Approximate values from a learned model for real and hypothetical materials (not calculations)

Within ML-r2SCAN+rVV10, a-SiO₂-Ga₂O₃-WO₃-ZnO (molar ratio 42.2:20.5:19.3:18.1) (remark: a learned potential made the glass) is found to have a mass density (ρ) of 4.19 g/cm³.
Within ML-r2SCAN+rVV10, a-Ta₂O₅-Nb₂O₅-Bi₂O₃ (molar ratio 60:27:13) (remark: a learned potential made the glass) is found to have a mass density (ρ) of 6.75 g/cm³.
Within ML-r2SCAN+rVV10, a-As₄₀Bi₃₂Se₂₈ (remark: a learned potential made the glass) is found to have a mass density (ρ) of 6.18 g/cm³.
Within ML-r2SCAN+rVV10, a-Si₀.₆₉Lu₀.₃₁O₀.₂₅N₁.₀₆ (remark: a learned potential made the glass) is found to have a mass density (ρ) of 5.19 g/cm³.
Within ML-r2SCAN+rVV10, a-S₇₁Ge₁₇Te₁₂ (remark: a learned potential made the glass) is found to have a mass density (ρ) of 2.92 g/cm³.
a-Se₆₉Ge₂₇Te₄ was studied in ML-r2SCAN+rVV10 (remark: a learned potential made the glass), where its mass density (ρ) equals 4.19 g/cm³.
a-TiO₂-HfO₂-Ta₂O₅ (molar ratio 61.1:35.2:3.6) was studied in ML-r2SCAN+rVV10 (remark: a learned potential made the glass), where its mass density (ρ) equals 6.24 g/cm³.
a-HfO₂-SiO₂-B₂O₃ (molar ratio 58.3:37.5:4.2) was studied in ML-r2SCAN+rVV10 (remark: a learned potential made the glass), where its mass density (ρ) equals 6.16 g/cm³.
amorphous Sb29Se36Te35 was studied in ML-r2SCAN+rVV10 (remark: a learned potential made the glass), where its mass density (ρ) equals 5.51 g/cm³.
Within ML-DFT (r2SCAN), amorphous Fe79Mo17Zr4 (remark: a learned potential made the glass) is found to have a mass density (ρ) of 8.17 g/cm³.
Within ML-r2SCAN+rVV10, a-In₂O₃-ZnO-ZrO₂ (molar ratio 29.9:37.7:32.5) (remark: a learned potential made the glass) is found to have a mass density (ρ) of 6.16 g/cm³.
amorphous W39Zr32Ge20Co9 oxide was studied in ML-r2SCAN+rVV10 (remark: a learned potential made the glass), where its mass density (ρ) equals 5.26 g/cm³.
Within ML-r2SCAN+rVV10, amorphous Ge80Mg20 oxynitride with 49% N (remark: a learned potential made the glass) is found to have a mass density (ρ) of 4.44 g/cm³.
a-Ta₂O₅-La₂O₃ (molar ratio 82:18) was studied in ML-r2SCAN+rVV10 (remark: a learned potential made the glass), where its mass density (ρ) equals 7.44 g/cm³.
Within ML-r2SCAN+rVV10, a-Hf₀.₈₆Sr₀.₁₄O₁.₁₅N₀.₄₇ (remark: a learned potential made the glass) is found to have a mass density (ρ) of 8.99 g/cm³.
amorphous Fe83B12Si5 was studied in ML-DFT (r2SCAN) (remark: a learned potential made the glass), where its mass density (ρ) equals 7.30 g/cm³.